These calculated values have been blurred a little, so none is exact

The In(Sn)–Al(Sn) center in cassiterite (SnO2) was studied in approximate HSE06, where its pairing energy (Al(Sn)⁻ + In(Sn)⁻ ⇌ (Al(Sn)-In(Sn))²⁻, isolated defects minus complex) equals -0.4 eV.